Machine-learning estimates.

According to ML-DFT-r2SCAN, CaY3CuAu3Si4 (C2/m) has a θ_Debye of 328 K.
According to ML-DFT-r2SCAN, Zr6Ti3Zn8Cu4Si12 (#71) has a θ_Debye of 492 K.